Surrogate-model predictions for possibly hypothetical materials:

Task: estimate the ML-r²SCAN+rVV10 on a learned potential's paths result for interstitial Ag (Ag$_{i}$) diffusion in HgAg$_{2}$SiS$_{4}$ (I-42m) (ion charge: 1, path: the easiest).
Answer: migration barrier 0.13 eV

Task: estimate the ML-r²SCAN result for Ti$_{3}$Ra$_{2}$O$_{8}$ (C2/m).
Answer: hole mass 1.86 m_e

Task: estimate the ML-r²SCAN result for BiIrTi (011) (Pnma).
Answer: surface energy 0.86 J/m²

Q: What does ML-r²SCAN+D3 give for amorphous As17Sb25Se58 (remark: a learned potential made the glass)?
A: The formation energy is -0.11 eV/atom.